# ML estimates for known or invented materials

crystal & space group & functional & elastic constant (C13) [GPa] \\
\hline
Ga$_{2}$AuZn & P4/mmm & ML-r2SCAN meta-GGA & 78 \\
Co$_{7}$Fe$_{2}$GaZr$_{4}$ & Pm & ML-r2SCAN meta-GGA & 102 \\
TaAuS$_{2}$ & R3m & ML-r2SCAN meta-GGA & 68 \\
In$_{2}$PtMg & Cmcm & ML-r2SCAN meta-GGA & 76 \\
Zn$_{17}$Mg$_{2}$ & R$\bar{3}$m & ML-r2SCAN meta-GGA & 55 \\
In$_{6}$Sn$_{2}$Pd & Immm & ML-r2SCAN meta-GGA & 43 \\
Ag$_{4}$Sc$_{3}$ & I4$_{1}$/amd & ML-r2SCAN meta-GGA & 67 \\
Mn9Al10In3Au2 & Imm2 & ML-r2SCAN meta-GGA & 49 \\
GdCo3V2 & P6/mmm & ML-r2SCAN meta-GGA & 101 \\
SrSc4Ru & Cmmm & ML-r2SCAN meta-GGA & 25 \\
SbW5Hf4 & P4/mmm & ML-r2SCAN meta-GGA & 113 \\
LaZn12Ni4 & Pnma & ML-r2SCAN meta-GGA & 76 \\
Co$_{6}$Ga$_{15}$La$_{2}$Sb & Immm & ML-r2SCAN meta-GGA & 59 \\
Rh$_{2}$Mo$_{2}$Er & I4/mmm & ML-r2SCAN meta-GGA & 136 \\
CuSc$_{3}$Ge$_{3}$ & C2/m & ML-r2SCAN meta-GGA & 51 \\
ZnPt4 & I4/m & ML-r2SCAN meta-GGA & 200 \\
Ga$_{3}$Pd$_{4}$Mg$_{2}$ & C2/m & ML-r2SCAN meta-GGA & 77 \\
CuZr$_{2}$Te & Cmcm & ML-r2SCAN meta-GGA & 73 \\
Gd$_{2}$BaO$_{4}$ & P4/mmm & ML-r2SCAN meta-GGA & 65 \\
Ho8Cr7TeO32 & I222 & ML-r2SCAN+U & 95 \\
Sr$_{2}$GeSe$_{3}$ & Imm2 & ML-r2SCAN meta-GGA & 28 \\
In$_{2}$SrBaAs$_{2}$O$_{2}$ & Cmmm & ML-r2SCAN meta-GGA & 33 \\
Ru$_{4}$ZrSc$_{5}$ & P4/mmm & ML-r2SCAN meta-GGA & 72 \\
Zn$_{3}$CoBa$_{2}$ & Pmm2 & ML-r2SCAN meta-GGA & 25 \\
RuAuPt$_{5}$ & P4/mmm & ML-r2SCAN meta-GGA & 201 \\
PbTiMoO6 & C2/m & ML-r2SCAN+U and HSE06 & 60 \\
SiBiSbO5 & P2221 & ML-r2SCAN meta-GGA & 29 \\
Sn$_{2}$GaLa$_{5}$ & I4/mcm & ML-r2SCAN meta-GGA & 33 \\
Ac2ZrMnZn18Cd & Cmmm & ML-r2SCAN meta-GGA & 54 \\
SnAu$_{4}$La & Cmmm & ML-r2SCAN meta-GGA & 89 \\
TiTaSn & I4/mmm & ML-r2SCAN meta-GGA & 90 \\
FeBiSr$_{2}$S$_{5}$ & Cmc2$_{1}$ & ML-r2SCAN meta-GGA & 30 \\